# Neural-network predictions

Crystal & Functional & Remark & Result \\
\hline
β-Al1.25In0.25Ga0.5O3/β-AlIn0.25Ga0.75O3 heterostructure, strained to β-Al0.25In0.25Ga1.5O3 (−201) & an ML model of a dielectric-dependent hybrid + SOC & this method failed a lab check & CBM of β-AlIn0.25Ga0.75O3 relative to β-Al1.25In0.25Ga0.5O3 -0.13 eV \\
β-(Al0.75In0.25)2O3/β-AlScO3 heterostructure, strained to β-Al0.25Ga1.75O3 (010) & an ML model of a dielectric-dependent hybrid + SOC & this method failed a lab check & CBM of β-AlScO3 relative to β-Al1.5In0.5O3 1.09 eV \\
β-Al0.75In0.25GaO3/β-InGaO3 on β-AlGaO3(010) & an ML model of a dielectric-dependent hybrid + SOC & this method failed a lab check & CBM of β-InGaO3 relative to β-Al0.75In0.25GaO3 -1.42 eV \\
K0.5Ag0.5SbO3/LaSc0.75Y0.25O3 on SrTiO3(001) & an ML model of a dielectric-dependent hybrid + SOC & this method failed a lab check & CBM of LaSc0.75Y0.25O3 relative to K0.5Ag0.5SbO3 3.95 eV \\